Estimates from a network trained on simulations for materials that may not exist (not simulated directly).

Si(CO3)2 [Pa-3], (110) surface / ML-r²SCAN / specific surface energy 0.62 J/m²
Re(0001) bonded to SrF₂(110) / ML-r2SCAN+rVV10 (remark: this method failed a lab check) / work of separation W_sep 0.52 J/m²
Ba₂Sc₂(B₂O₅)(BO₃)₂ [#15], N on the O site (N_O) / ML-HSE (remark: further charges may be stable) / acceptor level (-/0) above Ev 2.08 eV
La₂Pt(100) surface [#227] / ML-r²SCAN / specific surface energy 0.84 J/m²